ML-DFT-r2SCAN gives Ac1 O6 Rh3 (No. 12) (temperature: 300) a lattice contribution to the thermal conductivity at 300 K (directional average, single isotope per element, r2SCAN + BTE) of 21.5 W m⁻¹ K⁻¹.